{"formula": "In0.0625Al0.1875Ga0.75As0.1875Sb0.8125/InP0.6875Sb0.3125 on GaSb(001)", "xc": "ML-HSE06 with spin–orbit coupling", "remark": "this method failed a lab check", "ΔE_v (In0.0625Al0.1875Ga0.75As0.1875Sb0.8125 relative to InP0.6875Sb0.3125) [eV]": 0.3}
{"formula": "Cd0.3125Zn0.6875Se/Al0.75In0.25P heterostructure grown on AlP(001)", "xc": "ML-HSE06 with spin–orbit coupling", "remark": "this method failed a lab check", "ΔE_v (Zn0.6875Cd0.3125Se relative to In0.25Al0.75P) [eV]": 0.1}
{"formula": "AlSb/In0.375Al0.5Ga0.125As heterostructure grown on InP(001)", "xc": "ML-HSE06 with spin–orbit coupling", "remark": "this method failed a lab check", "ΔE_v (AlSb relative to In0.375Al0.5Ga0.125As) [eV]": 0.7}
{"formula": "AlSb0.4375As0.5625/CdTe0.3125S0.6875 heterostructure grown on InP(110)", "xc": "ML-HSE06 with spin–orbit coupling", "remark": "this method failed a lab check", "ΔE_v (AlAs0.5625Sb0.4375 relative to CdS0.6875Te0.3125) [eV]": 0.6}
{"formula": "In0.1875Ga0.8125As/In0.25Ga0.75As on In0.1875Ga0.8125As(001)", "xc": "ML-HSE06 with spin–orbit coupling", "remark": "this method failed a lab check", "ΔE_v (In0.1875Ga0.8125As relative to In0.25Ga0.75As) [eV]": 0.0}
{"formula": "Ga0.8125In0.1875P/Ga0.9375Al0.0625As heterostructure grown on GaP0.5Sb0.5(001)", "xc": "ML-HSE06 with spin–orbit coupling", "remark": "this method failed a lab check", "ΔE_v (In0.1875Ga0.8125P relative to Al0.0625Ga0.9375As) [eV]": -0.3}
{"formula": "Ga0.4375Al0.5625N/In0.3125Al0.4375Ga0.25N heterostructure grown on ZnO(0001)", "xc": "ML-HSE06 with spin–orbit coupling", "remark": "this method failed a lab check", "ΔE_v (Al0.5625Ga0.4375N relative to In0.3125Al0.4375Ga0.25N) [eV]": -0.3}
{"formula": "In0.75Al0.25As0.5P0.5/Al0.0625Ga0.9375As0.3125Sb0.6875 heterostructure grown on In0.555Ga0.445As(001)", "xc": "ML-HSE06 with spin–orbit coupling", "remark": "this method failed a lab check", "ΔE_v (In0.75Al0.25As0.5P0.5 relative to Al0.0625Ga0.9375As0.3125Sb0.6875) [eV]": -0.9}
{"formula": "InP0.6875As0.3125/AlSb0.4375As0.5625 heterostructure grown on InP(001)", "xc": "ML-HSE06 with spin–orbit coupling", "remark": "this method failed a lab check", "ΔE_v (InAs0.3125P0.6875 relative to AlAs0.5625Sb0.4375) [eV]": -0.2}
{"formula": "Ge0.6875Si0.3125/In0.25Ga0.75As0.3125Sb0.6875 heterostructure grown on Si(001)", "xc": "ML-HSE06 with spin–orbit coupling", "remark": "this method failed a lab check", "ΔE_v (Si0.3125Ge0.6875 relative to In0.25Ga0.75As0.3125Sb0.6875) [eV]": -0.6}
{"formula": "Ga0.375Al0.625As/GaAs heterostructure grown on In0.0625Al0.9375As(001)", "xc": "ML-HSE06 with spin–orbit coupling", "remark": "this method failed a lab check", "ΔE_v (Al0.625Ga0.375As relative to GaAs) [eV]": -0.4}
{"formula": "ZnTe/ZnTe0.625Se0.375 heterostructure grown on ZnTe(001)", "xc": "ML-HSE06 with spin–orbit coupling", "remark": "this method failed a lab check", "ΔE_v (ZnTe relative to ZnSe0.375Te0.625) [eV]": 0.1}
{"formula": "CdS0.375Se0.5625Te0.0625/In0.9375Al0.0625As0.1875P0.8125 heterostructure grown on ZnTe(001)", "xc": "ML-HSE06 with spin–orbit coupling", "remark": "this method failed a lab check", "ΔE_v (CdS0.375Se0.5625Te0.0625 relative to In0.9375Al0.0625As0.1875P0.8125) [eV]": -0.5}
{"formula": "AlP/AlP0.8125As0.1875 heterostructure grown on GaAs0.125P0.875(110)", "xc": "ML-HSE06 with spin–orbit coupling", "remark": "this method failed a lab check", "ΔE_v (AlP relative to AlAs0.1875P0.8125) [eV]": -0.2}
{"formula": "Ge0.28125Si0.71875/Ge0.1875Si0.8125 heterostructure grown on Ge(001)", "xc": "ML-HSE06 with spin–orbit coupling", "remark": "this method failed a lab check", "ΔE_v (Si0.71875Ge0.28125 relative to Si0.8125Ge0.1875) [eV]": 0.0}
{"formula": "InAs0.25P0.75/Cd0.75Mg0.25S on InP(001)", "xc": "ML-HSE06 with spin–orbit coupling", "remark": "this method failed a lab check", "ΔE_v (InAs0.25P0.75 relative to Cd0.75Mg0.25S) [eV]": 1.2}
{"formula": "Cd0.3125Hg0.6875Te/InSb heterostructure grown on CdTe(001)", "xc": "ML-HSE06 with spin–orbit coupling", "remark": "this method failed a lab check", "ΔE_v (Hg0.6875Cd0.3125Te relative to InSb) [eV]": -0.3}
{"formula": "ZnSe0.4375Te0.5625/In0.5625Al0.4375As on In0.625Al0.375As(001)", "xc": "ML-HSE06 with spin–orbit coupling", "remark": "this method failed a lab check", "ΔE_v (ZnSe0.4375Te0.5625 relative to In0.5625Al0.4375As) [eV]": -0.1}
{"formula": "InSb0.1875P0.8125/CdTe0.0625S0.9375 heterostructure grown on InP(001)", "xc": "ML-HSE06 with spin–orbit coupling", "remark": "this method failed a lab check", "ΔE_v (InP0.8125Sb0.1875 relative to CdS0.9375Te0.0625) [eV]": 1.1}
{"formula": "Ga0.75In0.25As/InP0.375As0.625 heterostructure grown on In0.75Al0.25As(001)", "xc": "ML-HSE06 with spin–orbit coupling", "remark": "this method failed a lab check", "ΔE_v (In0.25Ga0.75As relative to InAs0.625P0.375) [eV]": 0.3}
{"formula": "Hg0.0625Mg0.9375Se/GaSb on AlSb(110)", "xc": "ML-HSE06 with spin–orbit coupling", "remark": "this method failed a lab check", "ΔE_v (Hg0.0625Mg0.9375Se relative to GaSb) [eV]": -2.1}
{"formula": "In0.6875Ga0.3125As0.8125P0.1875/Zn0.1875Cd0.6875Mg0.125S0.8125Se0.1875 heterostructure grown on GaSb(001)", "xc": "ML-HSE06 with spin–orbit coupling", "remark": "this method failed a lab check", "ΔE_v (In0.6875Ga0.3125As0.8125P0.1875 relative to Zn0.1875Cd0.6875Mg0.125S0.8125Se0.1875) [eV]": 1.1}
{"formula": "Al0.8125Ga0.1875As0.4375Sb0.5625/InP on InP(001)", "xc": "ML-HSE06 with spin–orbit coupling", "remark": "this method failed a lab check", "ΔE_v (Al0.8125Ga0.1875As0.4375Sb0.5625 relative to InP) [eV]": 0.6}
{"formula": "Zn0.25Mg0.75Se0.75Te0.25/In0.125Ga0.875As0.1875Sb0.8125 on GaSb(001)", "xc": "ML-HSE06 with spin–orbit coupling", "remark": "this method failed a lab check", "ΔE_v (Zn0.25Mg0.75Se0.75Te0.25 relative to In0.125Ga0.875As0.1875Sb0.8125) [eV]": -1.6}